Estimated by a model fitted to DFT

[ML-r²SCAN+rVV10] Pnma NiSi(011) on Pm-3m TmTl(100): work of separation = 3.44 J/m²
[ML-r²SCAN+rVV10] Ta(110)/CuS2(110) interface: work of separation = 4.31 J/m²
[ML-r²SCAN+rVV10] HgCdTe2(100) [zincblende (110)]/NdPO4(001) interface: work of separation = 0.42 J/m²
[ML-r²SCAN+rVV10] NiGe(101)/LaTaO4(100) interface (remark: this method failed a lab check: work of separation): work of separation = 1.02 J/m²
[ML-r²SCAN+rVV10] W2B(211)/Ti2GaC(0001) interface: work of separation = 5.5 J/m²
[ML-r²SCAN+rVV10] Ca(111) coating on polar orthorhombic hafnia-structured HfO2(110) (remark: this method failed a lab check: a work of adhesion's change between two substrates): work of separation = 1.7 J/m²
[ML-r²SCAN+rVV10] Nb3Au(110)/Ta6S(10-1) interface: work of separation = 5.03 J/m²
[ML-r²SCAN+rVV10] Pd(111) on SiC(110) (zinc blende structure) (remark: this method failed its lab check): work of separation = 3.8 J/m²
[ML-r²SCAN+rVV10] Re(0001) on NiSi2(111) (fluorite structure) (remark: this method has passed no lab check, and failed one on pairs that react): work of separation = 3.98 J/m²
[ML-r²SCAN+rVV10] IrO2(100)/NbP(101) interface: work of separation = 3.67 J/m²
[ML-r²SCAN+rVV10] Cr(100)/CdTe(111)A interface (remark: this method failed a lab check: work of separation): work of separation = 1.41 J/m²
[ML-r²SCAN+rVV10] SiTe2(0001)/Ca3GeO(110) interface (remark: this method failed a lab check: work of separation): work of separation = 1.44 J/m²
[ML-r²SCAN+rVV10] Pt6Si5(001)/TmIn3(110) interface: work of separation = 2.69 J/m²
[ML-r²SCAN+rVV10] Pd(111)/SrMg2Bi2(10-11) interface (remark: this method failed a lab check: work of separation): work of separation = 1.9 J/m²
[ML-r²SCAN+rVV10] R-3m Bi(01-12) on I4/mmm Ba4As2O(001) (remark: this method failed a lab check: work of separation): work of separation = 0.78 J/m²
[ML-r²SCAN+rVV10] Tm(0001)/B6As(0001) interface (remark: this method failed a lab check: work of separation): work of separation = 3.88 J/m²